Learned estimates of DFT results for materials that may not exist (not first-principles results).

crystal & symmetry & system & functional & result \\
\hline
triclinic Mg3Cr9TeSe15 & P1 & (110) slab & ML-DFT (r2SCAN) & surface energy σ 0.60 J/m2 \\
tetragonal TlTbTe4 & P4/nbm & - & ML-r2SCANh & low-frequency dielectric constant 20.5 \\